Estimates, from a fitted model

For each compound: ML-estimated thermal conductivity λ [W/(m K)]; ML-estimated bulk modulus [GPa]; ML-estimated Debye temperature [K]; ML-estimated atomic volume Ω [Å³]
LaGa0.8Al0.2O3 | 3.62, 167, 487, 11.95
BRhZr | 16.3, 204, 395, 13.51
Ag3NbS3.8Se0.2 | 0.79, 27.0, 181, 24.9
monoclinic GaGe2K5 (P2_1/m) | 0.88, 16.3, 190, 36.3
orthorhombic BiCl2HgS (Cmcm) | 0.501, 33.6, 151, 25.6
Os4P3 | 18.2, 281, 357, 13.65
Bi2CaSn | 14.2, 43.7, 145, 30.2
Cu2Ga0.1Ge0.9Te3 | 2.20, 45.1, 211, 26.2
Cl0.15MgN1.85O0.03SiYb0.02 | 10.2, 150, 777, 11.76
Ge0.9667S2Sn0.0403 | 3.22, 21.2, 242, 24.7
GaRbSe2 | 1.47, 23.8, 174, 30.2
Li0.95Cs0.05NbIn0.01O3 | 3.46, 120, 515, 10.91
CuF | 2.26, 62, 233, 13.38
Nb0.9Rh0.1 | 28.1, 194, 296, 17.50
FeMnP0.9Si0.1 | 3.92, 145, 485, 11.94
Ni3S6Si2 | 3.04, 67, 344, 16.90
RbBrCu5V2O10 | 1.80, 63, 327, 14.21
K3GaSb2 | 1.15, 17.3, 170, 36.7
Bi2Br6Cs3H3 | 0.365, 11.3, 113, 32.6
RbGa2Ag18BS14 | 0.268, 47.2, 171, 20.7
Ag2I3Rb | 0.164, 11.3, 94.8, 37.7
Na2O6TiW | 2.57, 121, 482, 11.48
Mn0.52Zn0.48TiO3 | 2.74, 177, 528, 10.70
InSb0.8P0.2 | 4.20, 52, 214, 32.2